Estimates for ideal, clean interfaces

ML-r2SCAN+rVV10 predicts that I4/mcm Hf2Ge(112) on R-3c Al2O3(01-12) (remark: this method failed a lab check: work of separation) has a work of separation W_sep of 1.99 J m⁻².
ML-r2SCAN+rVV10 gives Pm-3m LuPd(100) on Fm-3m Li2S(111) (remark: this method failed a lab check: work of separation) a work of separation W_sep of 0.92 J m⁻².
ML-r2SCAN+rVV10 predicts that a monoclinic YTaO4(010)/hexagonal Li3N(10-10) junction has a work of separation W_sep of 1.33 J m⁻².
ML-r2SCAN+rVV10 gives an orthorhombic BaI2(001)/trigonal La2O3(0001) junction a work of separation W_sep of 0.54 J m⁻².
ML-r2SCAN+rVV10 gives a cubic LuRh2(110)/orthorhombic W2C(010) junction a work of separation W_sep of 4.7 J m⁻².
ML-r2SCAN+rVV10 predicts that P-3m1 Ce2N2Se(01-11) on Pnma YF3(111) has a work of separation W_sep of 1.19 J m⁻².
ML-r2SCAN+rVV10 predicts that a CuAu(101)/C(001) (diamond structure) stack (remark: this method failed its lab check) has a work of separation W_sep of 2.36 J m⁻².
ML-r2SCAN+rVV10 gives a cubic VN(100)/cubic TiW(100) [bcc (100)] junction a work of separation W_sep of 3.21 J m⁻².